Estimates from a network trained on simulations for known or invented materials (not simulated directly)

At the ML-r2SCAN+rVV10 with HSE06 band edges level, the CsH (100) [Fm-3m]/BAs (110) [F-43m] interface shows a VBM of CsH relative to BAs of 0.5 eV.

According to ML-r2SCAN+rVV10 with HSE06 band edges, the KCl (100) [Fm-3m]/MgO (100) [Fm-3m] interface has a VBM of KCl relative to MgO of -1.3 eV.

At the ML-r2SCAN+rVV10 with HSE06 band edges level, Pnma GeSe(001) on Pn-3m Cu2O(110) shows a VBM of GeSe relative to Cu2O of 0.2 eV.

At the ML-r2SCAN+rVV10 with HSE06 band edges level, I-42d AgGaS2(101) on Fm-3m ZrO2(110) shows a VBM of AgGaS2 relative to ZrO2 of 2.1 eV.

At the ML-r2SCAN+rVV10 with HSE06 band edges level, Fm-3m CsF(100) on I4/mcm SrS2(001) shows a VBM of CsF relative to SrS2 of -0.8 eV.

At the ML-r2SCAN+rVV10 with HSE06 band edges level, the ScTaO4 (010) [P2/c]/Zn2SnO4 (101) [Imma] [spinel (111)] interface shows a VBM of ScTaO4 relative to Zn2SnO4 of -1.2 eV.

At the ML-r2SCAN+rVV10 with HSE06 band edges level, the PtF4 (100) [Fdd2]/CaF2 (111) [Fm-3m] interface shows a VBM of PtF4 relative to CaF2 of 0.4 eV.

According to ML-r2SCAN+rVV10 with HSE06 band edges, the InPO4 (001) [Cmcm]/InP (110) [F-43m] interface has a VBM of InPO4 relative to InP of -1.7 eV.

At the ML-r2SCAN+rVV10 with HSE06 band edges level, the AgCu2PS4 (010) [Pmn21]/ZnF2 (110) [P42/mnm] interface shows a VBM of AgCu2PS4 relative to ZnF2 of 4.0 eV.

According to ML-r2SCAN+rVV10 with HSE06 band edges, P63/mmc CaIn2P2(0001) on P4/nmm BiOBr(001) has a VBM of CaIn2P2 relative to BiOBr of 3.1 eV.

At the ML-r2SCAN+rVV10 with HSE06 band edges level, the Rb2PtS2 (013) [Immm]/GdScO3 (100) [Pnma] interface (remark: 4f levels left out) shows a VBM of Rb2PtS2 relative to GdScO3 of 2.0 eV.

According to ML-r2SCAN+rVV10 with HSE06 band edges, P42/mnm TiO2(101) on Cmcm InPO4(010) has a VBM of TiO2 relative to InPO4 of 1.2 eV.

According to ML-r2SCAN+rVV10 with HSE06 band edges, Cm InGa3N4(010) [wurtzite (11-20)] on Fm-3m CdF2(110) has a VBM of InGa3N4 relative to CdF2 of 3.8 eV.

At the ML-r2SCAN+rVV10 with HSE06 band edges level, the CaS (100) [Fm-3m]/InTaO4 (110) [P2/c] interface shows a VBM of CaS relative to InTaO4 of 2.1 eV.

At the ML-r2SCAN+rVV10 with HSE06 band edges level, the FeSe2 (010) [Pnnm]/YOF (0001) [R-3m] interface shows a VBM of FeSe2 relative to YOF of 2.6 eV.

According to ML-r2SCAN+rVV10 with HSE06 band edges, the NaTmS2 (10-14) [R-3m]/CuScO2 (11-20) [P63/mmc] interface (remark: 4f levels left out) has a VBM of NaTmS2 relative to CuScO2 of 0.0 eV.

According to ML-r2SCAN+rVV10 with HSE06 band edges, the Cu3TaTe4 (100) [P-43m]/NaCl (110) [Fm-3m] interface has a VBM of Cu3TaTe4 relative to NaCl of 3.1 eV.

According to ML-r2SCAN+rVV10 with HSE06 band edges, the MgGeP2 (100) [I-42d]/As2Te3 (100) [C2/m] interface has a VBM of MgGeP2 relative to As2Te3 of -0.5 eV.

At the ML-r2SCAN+rVV10 with HSE06 band edges level, the GdScO3 (001) [Pnma]/ScAl3N4 (010) [Cm] [wurtzite (11-20)] interface, fit 2 (remark: 4f levels left out) shows a VBM of GdScO3 relative to ScAl3N4 of -1.0 eV.

At the ML-r2SCAN+rVV10 with HSE06 band edges level, the GeO2 (10-11) [P3121]/BeTe (110) [F-43m] interface shows a VBM of GeO2 relative to BeTe of -3.7 eV.

At the ML-r2SCAN+rVV10 with HSE06 band edges level, the PbS (100) [Fm-3m]/SiC2N4 (110) [Pn-3m] interface shows a VBM of PbS relative to SiC2N4 of 2.5 eV.

According to ML-r2SCAN+rVV10 with HSE06 band edges, the CaO2 (001) [I4/mmm]/SnO2 (100) [P42/mnm] interface has a VBM of CaO2 relative to SnO2 of 2.3 eV.

According to ML-r2SCAN+rVV10 with HSE06 band edges, Fd-3m MgSc2S4(110) on P-3m1 CaI2(0001) has a VBM of MgSc2S4 relative to CaI2 of 0.4 eV.

According to ML-r2SCAN+rVV10 with HSE06 band edges, the HfGeTe4 (010) [Cmc21]/Cu2SnS3 (010) [Cc] interface has a VBM of HfGeTe4 relative to Cu2SnS3 of 0.4 eV.

At the ML-r2SCAN+rVV10 with HSE06 band edges level, the CdZnTe2 (112) [P-4m2] [zincblende (110)]/Ba2CaWO6 (001) [I4/m] interface, fit 3 shows a VBM of CdZnTe2 relative to Ba2CaWO6 of 2.4 eV.

At the ML-r2SCAN+rVV10 with HSE06 band edges level, Cmc21 Al4CO4(110) on Pcca BiGaO3(001) shows a VBM of Al4CO4 relative to BiGaO3 of -0.2 eV.

At the ML-r2SCAN+rVV10 with HSE06 band edges level, the InGaSb2 (001) [P-4m2] [zincblende (100)]/Ga2AsP (100) [P-4m2] [zincblende (110)] interface shows a VBM of InGaSb2 relative to Ga2AsP of 0.6 eV.

At the ML-r2SCAN+rVV10 with HSE06 band edges level, the SmSI (0001) [R-3m]/ZrGeO4 (112) [I41/a] interface (remark: 4f levels left out) shows a VBM of SmSI relative to ZrGeO4 of 2.0 eV.

According to ML-r2SCAN+rVV10 with HSE06 band edges, the PbSe (100) [Fm-3m]/RbErS2 (10-14) [R-3m] interface, fit 3 (remark: 4f levels left out) has a VBM of PbSe relative to RbErS2 of 1.4 eV.

According to ML-r2SCAN+rVV10 with HSE06 band edges, the HgF2 (111) [Fm-3m]/BaI2 (001) [Pnma] interface, fit 2 has a VBM of HgF2 relative to BaI2 of -2.1 eV.

At the ML-r2SCAN+rVV10 with HSE06 band edges level, the PbF2 (110) [Fm-3m]/CdS (110) [F-43m] interface shows a VBM of PbF2 relative to CdS of -1.5 eV.

According to ML-r2SCAN+rVV10 with HSE06 band edges, the InP (100) [F-43m]/CaSe (100) [Fm-3m] interface has a VBM of InP relative to CaSe of 0.8 eV.